Output of a DFT surrogate for known or invented materials (not calculations)

ML-r2SCAN meta-GGA predicts that Zn<sub>5</sub>SnGeBi<sub>5</sub> (space group Cmmm) has a predicted band gap of 0.00 eV.

ML-r2SCAN meta-GGA predicts that amorphous S44B33Pb23 oxide (remark: a learned potential made the glass) has a static dielectric constant of 8.7.

ML-optB86b-vdW gives Si21AuO35F15 (space group P21) a predicted band gap of 2.35 eV.

an ML model of a learned potential gives glassy Ga<sub>0.18</sub>As<sub>0.36</sub>Se<sub>0.46</sub> a density of 4.52 g/cm³.

ML-r2SCAN+U+rVV10 predicts that Ge<sub>8</sub>MoWO<sub>22</sub> (space group P-42<sub>1</sub>m) has an energy of formation of -1.92 eV per atom.

ML-r2SCAN meta-GGA gives PdWO4 (space group I-43m) a mean electron mass of 2.8 electron masses.

ML-r2SCAN meta-GGA gives CaPt in contact with ZrO<sub>2</sub>, with 7 interfacial O atoms per nm² (remark: a learned potential made the glass; this method failed a lab check) an effective work function of 4.08 eV.

ML-r2SCAN with hybrid band edges predicts that Ge<sub>0.4</sub>Zr<sub>0.6</sub>O<sub>2</sub> on 4H-SiC (remark: a learned potential made the glass; this method failed a lab check) has an electron barrier of 0.62 eV.